{"compound": "CsBaF3", "space_group": "R3c", "method": "ML-r²SCAN", "static permittivity": 8.7}